Surrogate-model predictions

## h-BN, nearest-neighbor pair of Zr in place of one B atom and Si at a B site
estimated HSE06 results
remark: shallow levels aren't counted
depth of the +1/0 level below the CBM: 2.72 eV

## Ge, vacancy-mediated Hf_Ge (V_Ge partner) in charge state 0, diamond-cubic
ML-predicted HSE06 results
migration barrier: 1.73 eV

## wurtzite GaN, arsenic atom occupying a gallium site paired with niobium on the gallium site
ML-estimated HSE06 results
binding energy (attraction positive) for As_Ga(+1) + Nb_Ga(+1) → As_Ga–Nb_Ga(+2): 0.42 eV

## 3C-SiC (space group F-43m), substitutional N on the Si sublattice next to Sb replacing a Si atom
estimated HSE06 results
neutral-state association energy: 0.6 eV

## TiO2 (space group P42/mnm), Ti-site Be with an adjacent Ti vacancy, q = -6, rutile
ML-HSE06 results
migration barrier: 1.45 eV

## InGaZnO4 (space group P2/m), Ag_In-K_In complex, an ordered alloy
ML-estimated HSE06 results
binding energy of the neutral pair: 0.87 eV

## zinc-blende CdTe, -1 state of B in interstitial configuration
ML-estimated r2SCAN results
diffusion barrier: 0.76 eV

## monoclinic HfO2 (space group P21/c), Mn on Hf's site next to interstitial Co
ML-estimated HSE06 results
remark: shallow levels aren't counted
transition level for -3/-4 relative to the VBM: 5.66 eV

## tetragonal SrTiO3, Sb on Sr's site next to Te on O's site
surrogate HSE06 results
binding energy (positive if they attract) (Fermi level at the conduction band's bottom): 0.64 eV

## monoclinic ZrO2 (space group P21/c), Sr at a site normally held by Zr next to the P-on-O substitution
ML-predicted HSE06 results
binding energy with pair and constituents neutral: 4.08 eV

## cubic Sc2O3 (space group Ia-3), O on Sc's site next to interstitial Na
estimated HSE06 results
remark: shallow levels aren't counted
ε(0/-1) − E_V: 3.73 eV

## wurtzite ZnO, molybdenum on the zinc site paired with tin in place of one zinc atom
surrogate HSE06 results
binding energy of the +4 complex: -1.61 eV

## bulk 2H-WS2, Ta_int in charge state +1
ML-r2SCAN results
migration enthalpy: 1.54 eV

## bulk 2H-MoS2, nearest-neighbor pair of a W_Mo substitution and substitutional Ca on the Mo sublattice
surrogate HSE06 results
association energy for Ca_Mo(-2) + W_Mo(0) → Ca_Mo–W_Mo(-2): -0.04 eV

## cubic InP (space group F-43m), C_In-Be_i pair
estimated HSE06 results
remark: shallow levels aren't counted
+1/-1 level relative to the VBM: 1.34 eV

## β-Ga2O3 (space group C2/m), Y_Ga-N_i pair
ML-HSE06 results
remark: shallow levels aren't counted
0/-1 ionization level above the VBM: 2.66 eV